These calculated values have been blurred a little, so none is exact

beta-Ga₂O₃, Sn–Be complex (Sn_Ga–Be_Ga) by approximate HSE06 -> association energy (energy released on pairing) for EF at midgap 0.4 eV